Estimates for ideal, clean interfaces

Compound & Theory & Remark & W_sep [J m-2] \\
\hline
Fm-3m ThGe(100)/I4/m Nb5Se4(110) junction & surrogate r2SCAN+rVV10 & - & 1.29 \\
Fm-3m GdSb(100)/Fm-3m GeTe(110) junction & surrogate r2SCAN+rVV10 & this method failed a lab check: work of separation & 0.81 \\
Pm-3m TiRe(111)/Cmcm Pd3S(001) junction & surrogate r2SCAN+rVV10 & - & 4.53 \\
F-43m AlSb(110)/R-3m Ba3Nb2O8(0001) junction & surrogate r2SCAN+rVV10 & - & 0.44 \\
P63/mmc Be(0001)/P42/mnm MoO2(101) junction & surrogate r2SCAN+rVV10 & - & 2.68 \\
P-31m CaSb2O6(10-11) on P-3m1 Sm2O2S(0001) & surrogate r2SCAN+rVV10 & - & 1.64 \\
R-3m KPrTe2(10-14)/Cmc21 Si2N2O(010) junction & surrogate r2SCAN+rVV10 & - & 1.5 \\
Pm-3m ScAl3(110)/P4/mmm MnPt(110) junction & surrogate r2SCAN+rVV10 & - & 3.32 \\
I-42m V3S(110)/Fd-3m LiGa(100) junction & surrogate r2SCAN+rVV10 & - & 2.16 \\
Cmc21 Sr2Nb2O7(010)/Fm-3m NaCl(100) junction & surrogate r2SCAN+rVV10 & - & 0.59 \\
Pm-3m NiAl(110)/Pm-3m SrTl(110) junction & surrogate r2SCAN+rVV10 & - & 1.85 \\
Cmc21 Cs2S3(110)/Pnnm RuP2(010) junction & surrogate r2SCAN+rVV10 & - & 0.52 \\
P21/c As2Se3(010)/I-42d CuInTe2(110) junction & surrogate r2SCAN+rVV10 & - & 0.33 \\
Cmcm CaAg(111) on Pm-3m ScAl3(110) & surrogate r2SCAN+rVV10 & - & 1.68 \\
I41/amd TiO2(101)/Cmc21 Bi2GeO5(100) junction & surrogate r2SCAN+rVV10 & - & 0.9 \\
P-3m1 TiSe2(0001)/Pm-3m SmRh(110) junction & surrogate r2SCAN+rVV10 & - & 1.62 \\
Fd-3m HfMo2(100)/Pm-3m HoHg(110) junction & surrogate r2SCAN+rVV10 & - & 3.17 \\
I4/mcm CuAl2(101)/P21/c HfO2(111) junction & surrogate r2SCAN+rVV10 & this method failed a lab check: work of separation & 1.35 \\
Fm-3m LaMg3(110)/Ama2 Sr2SnS4(100) junction & surrogate r2SCAN+rVV10 & this method failed a lab check: work of separation & 1.64 \\
Pm-3m TaIr3(111)/P63mc BeO(0001)A junction & surrogate r2SCAN+rVV10 & this method failed a lab check: work of separation & 1.72 \\
Pm-3m SrTl(110) on I-42d CuGaS2(101) & surrogate r2SCAN+rVV10 & this method failed a lab check: work of separation & 1.46 \\
Fm-3m TiC(100)/R-3m Bi3Se4(0001) junction & surrogate r2SCAN+rVV10 & - & 0.63 \\
P63/mmc Ru(0001) on P42/mnm TiO2(101) & surrogate r2SCAN+rVV10 & this method failed a lab check: work of separation & 1.77 \\
I4/mmm VNi3(112)/P63/mmc Zr2InN(0001) junction & surrogate r2SCAN+rVV10 & - & 4.84 \\